Predictions of a model fitted to DFT for real and hypothetical materials (not first-principles results):

Au5Ti24 in I-43m, (110) surface by ML-r2SCAN → adsorption energy E$_{ads}$ of H at the r2SCAN level -1.29 eV
nickel platinum arsenide Ni$_{12}$Pt$_{3}$As$_{2}$ in P2/m, #10, (10-1) facet by ML-RPBE → energy of hydrogen adsorption with the revised Perdew–Burke–Ernzerhof (RPBE) functional -0.46 eV
Sc$_{2}$Mn$_{3}$Co intermetallic in Cmcm, #63, (110) facet by ML-r2SCAN → r2SCAN E$_{ad}$(NH$_{3}$) -1.11 eV
Cr$_{5}$Fe$_{2}$Bi$_{2}$Sb$_{2}$O$_{20}$ in P312, #149, (0001) facet by an ML model of the study of adsorption in HSE06 (starting from r2SCAN+rVV10's structures) → CO adsorption energy (HSE06) -0.51 eV
HoFe6Al6 in Immm, no. 71, (011) surface by ML-RPBE → energy of nitrogen adsorption with the revised Perdew–Burke–Ernzerhof (RPBE) functional -1.08 eV
Hf2ZrC2 in C2/m, (010) surface by ML-BEEF-vdW, on RPBE's structures → O adsorption energy (BEEF-vdW) -3.14 eV
TmCo2Ge2 in I4/mmm, no. 139, (001) surface by ML-r2SCAN → adsorption energy E$_{ads}$ of H at the r2SCAN level -0.25 eV
MnAu$_{5}$ intermetallic in C2/m, #12, (110) facet by ML-RPBE → energy of carbon adsorption with the revised Perdew–Burke–Ernzerhof (RPBE) functional 4.06 eV
Ca3Zn4Sn4 in Immm, (100) surface by ML-RPBE → energy of nitrogen adsorption with the revised Perdew–Burke–Ernzerhof (RPBE) functional -0.04 eV
Y$_{3}$Cu$_{3}$Ni$_{8}$Rh$_{4}$N$_{3}$ in Fmmm, #69, (100) facet by an ML model of the study of adsorption in HSE06+D4 (starting from r2SCAN's structures) → E$_{ads}$(N) from HSE06+D4 -0.69 eV
Ni in P6$_{3}$/mmc, #194, (0001) facet by ML-RPBE → energy of carbon adsorption with the revised Perdew–Burke–Ernzerhof (RPBE) functional 2.31 eV
lutetium telluride Lu$_{4}$Te$_{5}$ in P-1, #2, (-211) facet by an ML model of the study of adsorption in HSE06 (starting from r2SCAN's structures) → HSE06 ΔE$_{ads}$(H) 0.05 eV
La4CSe2S in P2/m, (001) surface by an ML model of the study of adsorption in HSE06 (starting from r2SCAN's structures) → HSE06 ΔE$_{ads}$(N) -1.49 eV
iron phosphide FeP in Pnma, #62, (011) facet by ML-RPBE → energy of oxygen adsorption with the revised Perdew–Burke–Ernzerhof (RPBE) functional 0.32 eV
CaAu2S2 in I41/amd, (102) surface by ML-RPBE → E$_{ads}$ of OH (RPBE) 0.50 eV
Ba$_{2}$Mg$_{6}$In$_{3}$Sn$_{6}$Ru in Pmc2$_{1}$, #26, (111) facet by an ML model of the study of adsorption in HSE06 (starting from r2SCAN's structures) → HSE06 ΔE$_{ads}$(O) -0.88 eV
Zr$_{20}$CuBi$_{11}$ intermetallic in Amm2, #38, (122) facet by an ML model of the study of adsorption in HSE06+D4 (starting from r2SCAN+rVV10's structures) → CO adsorption energy (HSE06+D4) -3.28 eV
Pt2Ni2Be in I4/mmm, (001) surface by ML-r2SCAN → r2SCAN E$_{ad}$(H$_{2}$O) -0.37 eV
La4ZnGaGe4 in P2, (100) surface by an ML model of the study of adsorption in HSE06 (starting from r2SCAN's structures) → HSE06 ΔE$_{ads}$(S) -2.44 eV
aluminum tin telluride Al$_{2}$SnTe in P-4m2, #115, (112) facet by an ML model of the study of adsorption in HSE06 (starting from r2SCAN's structures) → HSE06 ΔE$_{ads}$(H) -0.09 eV
LaBa$_{6}$ThSe$_{4}$S$_{4}$ in P23, #195, (110) facet by ML-RPBE → energy of oxygen adsorption with the revised Perdew–Burke–Ernzerhof (RPBE) functional -2.24 eV
Pd$_{3}$Ca$_{2}$ intermetallic in I4/mmm, #139, (105) facet by ML-r2SCAN → adsorption energy E$_{ads}$ of F at the r2SCAN level -2.36 eV
RuGeO$_{4}$ in I4$_{1}$/a, #88, (101) facet by ML-r2SCAN → r2SCAN E$_{ad}$(H$_{2}$O) -1.15 eV
indium iridium silicide In$_{2}$Ir$_{5}$Si in Pbam, #55, (041) facet by an ML model of the study of adsorption in HSE06 (starting from r2SCAN's structures) → CO adsorption energy (HSE06) -2.52 eV